Approximate values: calculated results with some random noise added.

The short answer is that the approximate DFT (r2SCAN) solute-vacancy binding energy (positive if they attract) for migration of the Mo_Au–Vac_Au pair in fcc Au (Fm-3m) is about 0.1 eV.
Here the segregation energy (from the interior of InP) for the B-on-Ga or B-on-In substitutional defect at the interface of In₀.₅Ga₀.₅As on (001) InP (1.43·10¹⁴ at./cm²) is given by approximate hybrid DFT (HSE06) as -0.08 eV.
If approximate r²SCAN with HSE06 band edges is used for CuZn on ZnO(10-10) (remark: this method failed its lab check), the resulting electron barrier is 0.1 eV.
For a pair made of a nitrogen atom occupying an oxygen lattice site and a gallium atom occupying a hafnium lattice site in HfZrO₄ (Pc, atomically ordered alloy), approximate DFT (r2SCAN) gives the lowest energy found relative to the nearest pair (charge -2, 4.48 Å apart) as 0.11 eV.
The predicted hole barrier for CdS(11-20) (P6₃mc) with a Mo₃Ga(100) (Pm-3n) overlayer (remark: this method failed a lab check: a barrier's change between two metals on one substrate), using approximate r²SCAN+rVV10 with HSE06 band edges, is about 1.5 eV.
According to approximate DFT (r2SCAN), the top of the highest hop in which the guest moves for migration of the Se_Si–Vac_Si pair in diamond-cubic Si (Fd-3m, 1+ charge state, unpaired electrons: 1) (remark: The lowest form's or the saddle's largest moves, in the smaller cell and then in HSE06, add up to over 0.8 Å, so HSE06's value is less sure) equals about 1.5 eV.
Approximate DFT (r2SCAN) predicts the unrelaxed work of separation for largely disordered AuZr on amorphous HfO2 with 4.5 O/nm² between them (remark: a learned potential made the glass) to be about 4.0 J/m².
Result for migration of the Sn_Ge–Vac_Ge pair in rutile GeO₂ (P4₂/mnm, 4- charge state), approximate DFT (r2SCAN) level, migration barrier (along [0 0 1]): about 2.8 eV.
As for interstitial O at the GaP/Si(001) interface (1.69·10¹⁴ at./cm²), the partition energy (inside GaP less inside Si) with approximate hybrid DFT (HSE06) comes out at about 1.30 eV.
